Interstitial copper (Cu_i) in tetragonal CuNaO (#139) (under the most favorable growth conditions for the defect) was studied in ML-r2SCAN with HSE06 band edges (remark: further charges may be stable), where its defect formation energy at the valence band maximum (q = +1) equals 0.30 eV.
Within ML-r2SCAN with HSE06 band edges, V vacancy in V2GaSnRuPt (Cm) (in the growth that favours it most) (remark: further charges may be stable) is found to have a defect formation energy at the valence band maximum (q = +1) of 1.31 eV.
Within ML-r2SCAN with HSE06 band edges, niobium incorporated on the zirconium sublattice (NbZr) in tetragonal zirconia (under the most favorable growth conditions for the defect) (remark: further charges may be stable) is found to have a defect formation energy at the valence band maximum (q = +1) of -2.85 eV.
Interstitial oxygen (O_i) in monoclinic LaSbO4 (lanthanum orthoantimonate) (#15) (under the most favorable growth conditions for the defect) was studied in ML-r2SCAN with HSE06 band edges (remark: further charges may be stable), where its defect formation energy at the valence band maximum (q = +1) equals 1.45 eV.
Aluminum incorporated on the zinc sublattice (AlZn) in monoclinic AsPSiZn (#9) (under the most favorable growth conditions for the defect) was studied in ML-r2SCAN with HSE06 band edges (remark: further charges may be stable), where its defect formation energy at the valence band maximum (q = +1) equals -0.55 eV.
Fluorine incorporated on the tellurium sublattice (FTe) in hexagonal ZnTe (zinc telluride) (#186) (under the most favorable growth conditions for the defect) was studied in ML-r2SCAN with HSE06 band edges (remark: further charges may be stable), where its defect formation energy at the valence band maximum (q = +1) equals 0.88 eV.
Within ML-r2SCAN with HSE06 band edges, fluorine incorporated on the oxygen sublattice (FO) in palmierite-type barium phosphate (under the most favorable growth conditions for the defect) (remark: further charges may be stable) is found to have a defect formation energy at the valence band maximum (q = +1) of -2.49 eV.
Within ML-r2SCAN with HSE06 band edges, carbon incorporated on the nitrogen sublattice (CN) in orthorhombic BaN8OSi6 (#44) (under the most favorable growth conditions for the defect) (remark: further charges may be stable) is found to have a defect formation energy at the valence band maximum (q = +1) of 1.32 eV.
Hafnium incorporated on the yttrium sublattice (HfY) in tetragonal YPO4 (yttrium phosphate) (#141) (under the most favorable growth conditions for the defect) was studied in ML-r2SCAN with HSE06 band edges (remark: further charges may be stable), where its defect formation energy at the valence band maximum (q = +1) equals -3.62 eV.
Within ML-r2SCAN with HSE06 band edges, yttrium incorporated on the strontium sublattice (YSr) in rhombohedral SrCN2 (strontium cyanamide) (#166) (under the most favorable growth conditions for the defect) (remark: further charges may be stable) is found to have a defect formation energy at the valence band maximum (q = +1) of -2.29 eV.
Within ML-r2SCAN with HSE06 band edges, F on S's site in ZrP2S6 (P42/m) (in the growth that favours it most) (remark: further charges may be stable) is found to have a defect formation energy at the valence band maximum (q = +1) of -0.13 eV.
Within ML-r2SCAN with HSE06 band edges, sulfur incorporated on the phosphorus sublattice (SP) in hexagonal CaCuP (#194) (under the most favorable growth conditions for the defect) (remark: further charges may be stable) is found to have a defect formation energy at the valence band maximum (q = +1) of 1.74 eV.
Within ML-r2SCAN+rVV10 with HSE06 band edges, hydrogen in an interstitial position (H_i) in rhombohedral AlBa2Se3 (#167) (under the most favorable growth conditions for the defect) (remark: further charges may be stable) is found to have a defect formation energy at the valence band maximum (q = +1) of 0.17 eV.
F on Se's site in Mg2CdZnSe4 (I-42m) (in the growth that favours it most) was studied in ML-r2SCAN+rVV10 with HSE06 band edges (remark: further charges may be stable), where its defect formation energy at the valence band maximum (q = +1) equals -0.09 eV.
Interstitial In in In7BAs8 (F-43m) (in the growth that favours it most) was studied in ML-r2SCAN with HSE06 band edges (remark: further charges may be stable), where its defect formation energy at the valence band maximum (q = +1) equals 1.35 eV.
Within ML-r2SCAN with HSE06 band edges, antisite bromine on the oxygen sublattice (BrO) in orthorhombic Bi4Br2GdO8Tb (#26) (under the most favorable growth conditions for the defect) (remark: further charges may be stable) is found to have a defect formation energy at the valence band maximum (q = +1) of 0.69 eV.
Interstitial oxygen (O_i) in triclinic Al10Ba8Ga12O41 (#2) (under the most favorable growth conditions for the defect) was studied in ML-r2SCAN with HSE06 band edges (remark: further charges may be stable), where its defect formation energy at the valence band maximum (q = +1) equals 1.34 eV.
Manganese incorporated on the niobium sublattice (MnNb) in orthorhombic Cu3NbS2Se2 (#35) (under the most favorable growth conditions for the defect) was studied in ML-r2SCAN with HSE06 band edges (remark: further charges may be stable), where its defect formation energy at the valence band maximum (q = +1) equals -0.02 eV.
A missing tungsten atom (VW) in tetragonal Fe2O6W (#136) (under the most favorable growth conditions for the defect) was studied in ML-r2SCAN with HSE06 band edges (remark: further charges may be stable), where its defect formation energy at the valence band maximum (q = +1) equals 6.47 eV.
Br on S's site in PtS2 (P-3m1) (in the growth that favours it most) was studied in ML-r2SCAN+rVV10 with HSE06 band edges (remark: further charges may be stable), where its defect formation energy at the valence band maximum (q = +1) equals 1.21 eV.
Selenium incorporated on the phosphorus sublattice (SeP) in monoclinic Au3P7Sn (#11) (under the most favorable growth conditions for the defect) was studied in ML-r2SCAN with HSE06 band edges (remark: further charges may be stable), where its defect formation energy at the valence band maximum (q = +1) equals 1.24 eV.
Within ML-r2SCAN+rVV10 with HSE06 band edges, bromine incorporated on the selenium sublattice (BrSe) in monoclinic As2Se3 (arsenic triselenide) (#14) (under the most favorable growth conditions for the defect) (remark: further charges may be stable) is found to have a defect formation energy at the valence band maximum (q = +1) of 0.23 eV.
Within ML-r2SCAN with HSE06 band edges, indium incorporated on the mercury sublattice (InHg) in cubic HgIr2S4 (#227) (under the most favorable growth conditions for the defect) (remark: further charges may be stable) is found to have a defect formation energy at the valence band maximum (q = +1) of -0.28 eV.
Within ML-r2SCAN with HSE06 band edges, Ni on Sb's site in ReNiSbS3 (P212121) (in the growth that favours it most) (remark: further charges may be stable) is found to have a defect formation energy at the valence band maximum (q = +1) of 1.44 eV.